Values estimated by a neural network:

crystal & space group & method & longitudinal sound speed [km/s] \\
\hline
rhombohedral Ag3 Se8 Ti1 Y3 & R$\bar{3}$m & ML-r2SCAN+rVV10 & 3.70 \\
trigonal B3 Hf3 Mo3 Ni7 Zn3 & P3m1 & ML-DFT (r2SCAN) & 5.73 \\
monoclinic Dy1 O6 Y3 & C2 & ML-DFT (r2SCAN) & 6.43 \\
orthorhombic B2 Ir5 Sc2 Ti1 & Pmma & ML-DFT (r2SCAN) & 5.53 \\
tetragonal B1 S3 Sc2 Te5 U8 & P$\bar{4}$m2 & ML-r2SCAN+rVV10 & 3.78 \\
hexagonal Ge4 In6 Ir1 Rh1 Y6 & P$\bar{6}$2m & ML-DFT (r2SCAN) & 4.62 \\
orthorhombic La3 Mg1 Zn1 & Cmcm & ML-DFT (r2SCAN) & 3.38 \\
rhombohedral Cr1 Ga1 O3 & R$\bar{3}$ & ML-r2SCAN+U & 8.17 \\
triclinic Hf1 O7 Si2 Sr1 & P$\bar{1}$ & ML-DFT (r2SCAN) & 6.04 \\
orthorhombic In1 O2 & Pnnm & ML-DFT (r2SCAN) & 5.80 \\
CuCo2Te4 & Fd-3m & ML-DFT (r2SCAN) & 4.11 \\
tetragonal Ga4 Pt1 Rh5 & P4/mmm & ML-DFT (r2SCAN) & 5.20 \\
tetragonal Co14 Hf1 Mn7 N8 Ni2 Zn8 & P4/nmm & ML-DFT (r2SCAN) & 6.12 \\
orthorhombic Ba2 O8 V3 Y1 & Pmmm & ML-r2SCAN+U & 6.68 \\
hexagonal Ir6 Ta1 V1 & P$\bar{6}$m2 & ML-DFT (r2SCAN) & 5.56 \\
tetragonal Al6 As1 F2 La15 & I4/mcm & ML-DFT (r2SCAN) & 3.68 \\